Provenance: each value below was estimated by a machine-learned model emulating the named method, and none was calculated or measured. Some random noise has been added.

Result for interstitial Ni at the plane of contact between Cd and Ge(001) (remark: an idealized interface), estimated r2SCAN level, segregation energy (final minus initial energy as the dopant leaves the semiconductor interior for the best interface site): -1.3 eV.
Note that the estimated r2SCAN segregation energy (best interface site versus semiconductor bulk, negative values favour pile-up) for the VSi2 (CrSi2 type)/Ge(110) heterointerface hosting the Pt interstitial (remark: an idealized interface) is -2.91 eV.
If you need the segregation energy per atom (most stable interface position minus a position inside the semiconductor) for the TaAl3/Ge(110) heterointerface hosting a single B atom replacing Ge (remark: an idealized interface), estimated r2SCAN gives 0.2 eV.
With exchange and correlation described by estimated r2SCAN, the interfacial segregation energy for the Li_i defect at the buried interface of PdGe-covered Ge(001) (remark: an idealized interface) is -0.8 eV.
In estimated r2SCAN, the interface segregation energy (referenced to the dopant inside the semiconductor, negative if the best interface site attracts it) associated with the NbGe2/Si(110) heterointerface hosting F at an interstitial site (remark: an idealized interface) is about -1.7 eV.
With estimated r2SCAN, the segregation energy (best interface site versus semiconductor bulk, negative values favour pile-up) for Sb on a host lattice site at the interface that Ge(111) forms with Zr3Si2 (U3Si2 type) (remark: an idealized interface) is about -1.1 eV.
Q: What is the estimated r2SCAN minimum segregation energy (interface minus semiconductor interior, at the most favourable site) for a substitutional Sn atom at the plane of contact between NiGe (MnP type) and SiGe(001) (remark: an idealized interface)? A: -0.2 eV.
Going by estimated r2SCAN, the segregation energy (minimum dopant energy over interface sites minus its energy within the semiconductor) for a single C interstitial at the boundary between Ge(110) and a film of YIn (remark: an idealized interface) should be -2.16 eV.
